Estimates, from a fitted model

Columns: ML-estimated θ_D [K]; ML-estimated bulk modulus [GPa]
CuAgTeO6, 320 76
ErCoBi5, 140 56
Sr3YIn11, 190 43.8
Nb3Sb7 (Im-3m, #229), 310 106
SrIr2As2, 200 85
V2Pd, 370 192
NiSb3, 240 88
Ti3Al0.9Ga0.1, 490 108
TiPFe2, 560 192
V2H12C9N13, 280 13.4
CaCu2As1.84Sb0.16, 250 71
Fe7Si2Ni6C, 410 181
NiSbO, 340 126
EuBiSSeO, 210 68
Cs3Ni2, 81 8.4
MgRh2, 320 158
SrCu2SnSe4, 220 42.8
CCrSiGeO6, 470 63
NiB1.2P0.8, 530 178
Ce2Cd3Pt9Sb7 (P-6, #174), 200 115
Sr2CuSe0.12Mo0.88O6 (I4/m, #87), 380 130
Na2Cr3BrO8, 320 38.1
NbEuV, 190 65
GeBiSbO6, 410 146